Note: every value here is a machine-learned estimate of the named method's result; none was calculated or measured. Some random noise has been added.

ML-r2SCAN+rVV10 relaxed separation work (lower of the values for leaving the impurity on the film or on the substrate) for anti-anatase-type Mo2N(100) coated with Sn(100), with F impurities at 7.9e14 cm⁻² at the boundary (remark: this method has passed no lab check, and failed one on pairs that react): 0.9 J/m².
Here the binding energy (separated minus paired, all defects neutral) for Ti on the Ge sublattice next to Br substituting for Ge in germanium is given by ML-HSE06 as 1.87 eV.
The entry for interstitial B with one Fe atom in an interstitial position as its nearest neighbour in rutile TiO2 records the ML-HSE06 pairing energy (isolated neutral defects minus neutral pair, positive if bound) as -1.0 eV.
ML-HSE06 puts the pairing energy (isolated neutral defects minus neutral pair, positive if bound) for a single F atom replacing Si in the first coordination shell of one S atom in an interstitial position in Si at 3.6 eV.
The ML-r2SCAN+rVV10 data give the interfacial work of separation (both surfaces relaxed, impurity retained by the one that binds it more strongly) for CoAl(110) deposited over a sheet density of 5.0e14 H atoms per cm² on rutile-type TiO2(101) (remark: this method failed a lab check: a work of adhesion's change between two substrates) as 1.10 J/m².
The ML-HSE06 result for the defect-pair binding energy (all species neutral, positive for attraction) of the Cr-on-Ti substitution paired with Se substituting for O at nearest-neighbour distance in anatase TiO2 is 1.5 eV.
Entry for the complex formed when an extra Li atom between lattice sites joins a vacancy whose nearest neighbours include two Zn in germanium: ML-HSE06 interstitial trapping energy (energy before capture minus energy after, neutral charge states throughout) = 1.54 eV.
For substitutional Nb on the Si site next to Zn at an interstitial site in Si (Fd-3m), ML-HSE06 gives the complex binding energy (sum of the two neutral formation energies minus that of the neutral pair) as about 3.1 eV.
We consider Mn substituting for Si adjacent to one Zr atom in place of a host Si atom in silicon, for which the ML-HSE06 pair binding energy (neutral charge states, negative if unbound) is 1.86 eV.
For the pair binding energy for the first-neighbour pair formed by Au substituting for In and an interstitial S atom in InP (remark: all defects neutral), the ML-HSE06 value is 0.4 eV.
System: V(110) in contact with La2SiO5(-101) (X1 oxyorthosilicate structure) across an interface containing 9.7 Mn atoms per square nanometre (remark: not checked against measurements); functional: ML-r2SCAN; relaxed work of separation (cost per unit area of detaching the film, with the impurity on the more favourable face): about 1.26 J/m².
Property: association energy (energy released on pairing, with all species neutral); system: one Mn atom in an interstitial position adjacent to substitutional Hf on the Si site in silicon; ML-HSE06 value: about 1.6 eV.
The ML-r2SCAN result for the segregation energy (best interface site versus semiconductor bulk, negative values favour pile-up) of an extra Ni atom between lattice sites where La5Si3 (relaxed from COD 1531377) meets Si(001) (remark: an idealized interface) is -1.41 eV.
Applied to a complex of Cl occupying one Sb site and the Pt interstitial at nearest-neighbour separation in GaSb (F-43m) (remark: all defects neutral), ML-HSE06 gives the defect-pair binding energy as 0.8 eV.
The ML-r2SCAN+rVV10 functional places the work of separation (relaxed, with the impurity staying on whichever surface gives the lower energy) for the interface between CuAu(101) and Cu2O(111) (cuprite structure) containing 4.3e14 Mn atoms per square centimetre (remark: this method failed a lab check: a work of adhesion's change between two substrates) at 2.5 J/m².
